Predictions of a model fitted to DFT (not simulated directly)

crystal  symmetry  theory  static dielectric constant
rhombohedral SrCdO2  R-3m  ML-r2SCAN  16.4